# Approximate values from a learned model for materials that may not exist

[ML-r2SCAN+rVV10] Sr3SiO5(100) [P4/ncc] on a GaN(110) [F-43m] substrate (remark: this method failed a lab check): work of separation W_sep = 1.23 J/m^2
[ML-r2SCAN+rVV10 with HSE06 band edges] LiYF4(101)–Cd(0001) interface: n-type SBH = 3.69 eV
[ML-r2SCAN+rVV10] amorphous 52SnO2-32.4GeO2-11Ga2O3-4.6Nb2O5 (mol%) (remark: a learned potential made the glass): mass density ρ_m = 5.56 g cm⁻³
[ML-HSE06 with spin-orbit coupling where it matters, averaged at 300 K, over all directions] Re6Ba2S11 (R-3c): avg. m_h* at the HSE06 level = 1.26 m_0
[ML-r2SCAN+rVV10 with HSE06 band edges] CsGa3S5 (P21/c), Ga vacancy (remark: further charges may be stable): (0/-1) charge transition level above the VBM = 1.36 eV
[ML-HSE06] RuMnSr4O8 (R32): static dielectric constant = 16.9
[ML-r2SCAN+rVV10] amorphous Nb43Se57 (remark: a learned potential made the glass): formation energy per atom = -0.71 eV atom⁻¹
[ML-r2SCAN+rVV10] BiIn3TeO3 (I4/mmm): predicted VBM–CBM gap = 0.00 eV